{"formula": "InCuTe2O8", "sg": "No. 15", "xc": "ML-r2SCAN shifted to the HSE06 gap", "double refraction at long wavelengths": 0.5}